# Surrogate-model predictions for real and hypothetical materials

ML-r2SCAN+rVV10 predicts that Cs2ThI6 in #15 has a hole mass of 2.03 m_e.
ML-r²SCAN gives Rb2KAlCl6 in #14 a hole mass of 13.2 m_e.
ML-r²SCAN gives KCuF5 in #123 a hole mass of 0.64 m_e.
ML-r2SCAN+rVV10 predicts that SrCaSn2Pb4Br16 in #10 has a hole mass of 1.24 m_e.
ML-r2SCAN+rVV10 predicts that C5H4O3N2 in #36 has a hole mass of 5.9 m_e.
ML-r²SCAN gives SmHO in #157 a hole mass of 1.16 m_e.
ML-r²SCAN predicts that TeS2 in P-1 has a hole mass of 0.88 m_e.
ML-r2SCAN+rVV10 gives C4H13Cl2N5O2 in #15 a hole mass of 8.5 m_e.
ML-r²SCAN predicts that AgNbO3 in #26 has a hole mass of 3.4 m_e.
ML-r2SCAN+U predicts that Li2V3FeO10 in #166 has a hole mass of 5.6 m_e.
ML-r²SCAN predicts that NaHfCr5PdS10 in #2 has a hole mass of 2.90 m_e.
ML-r²SCAN gives C6H10O3 in P32 a hole mass of 10.8 m_e.
ML-r²SCAN predicts that Cd2ZnSe3 in P3m1 has a hole mass of 0.81 m_e.
ML-r²SCAN predicts that RbNbO4 in #141 has a hole mass of 7.1 m_e.
ML-r2SCAN+rVV10 gives YScH2Cl4 in P-6m2 a hole mass of 1.84 m_e.
ML-r2SCAN+rVV10 gives Cs3KPo2O6 in #164 a hole mass of 5.2 m_e.
ML-r2SCAN+U predicts that CaLa2HfO6 in #12 has a hole mass of 2.45 m_e.
ML-r2SCAN+rVV10 predicts that CaEuBr4 in #10 has a hole mass of 31.7 m_e.
ML-r2SCAN+rVV10 gives C13H16BrNOS in P-1 a hole mass of 9.7 m_e.
ML-r²SCAN gives CsGa(SiO3)2 in #12 a hole mass of 5.7 m_e.
ML-r2SCAN+rVV10 predicts that InLi2AsCl6 in R-3 has a hole mass of 1.01 m_e.
ML-r2SCAN+rVV10 gives C26H48Cl2As2Pd in #1 a hole mass of 21.8 m_e.
ML-r2SCAN+U+rVV10 gives Cs2RbLu3Mn3Cl18 in R-3m a hole mass of 9.3 m_e.
ML-r²SCAN predicts that RbSm(CO3)2 in #15 has a hole mass of 4.1 m_e.
ML-r2SCAN+rVV10 predicts that Cs5Li3Ag2Pb5Cl18F12 in P-1 has a hole mass of 6.4 m_e.
ML-r²SCAN predicts that BaPr2ZnO5 in I4/mcm has a hole mass of 1.51 m_e.
ML-r2SCAN+rVV10, without spin-orbit coupling, averaged at 300 K, over all directions predicts that SrZnTe2 in #156 has a mean hole mass of 0.67 mₑ.
ML-r²SCAN gives CuAl3O6 in #155 a hole mass of 4.0 m_e.
ML-r2SCAN+rVV10 predicts that C7H13ClOPdSe in P-1 has a hole mass of 10.7 m_e.
ML-HSE06 with spin-orbit coupling where it matters, averaged at 300 K, over all directions predicts that Ag2BeSiTeSe3 in #7 (carriers: holes) has a mean hole mass in HSE06 of 0.71 mₑ.
ML-r2SCAN+rVV10 predicts that Bi5Sb3S12 in #146 has a hole mass of 1.95 m_e.
ML-r2SCAN+rVV10 predicts that Pb2SeCl2 in #164 has a hole mass of 0.73 m_e.